Estimated by a model fitted to DFT

Within surrogate HSE06, scandium in place of one gallium atom paired with a Co_i interstitial in zinc-blende GaP is found to have a binding energy of the complex formed via Sc_Ga(0) + Co_i(0) → Sc_Ga–Co_i(0) of 0.24 eV.

Ga on As's site next to interstitial Fe in zinc-blende GaAs was studied in ML-estimated HSE06, where its binding energy (positive if they attract) (Ga_As(-1) + Fe_i(+1) → Ga_As–Fe_i(0)) equals 1 eV.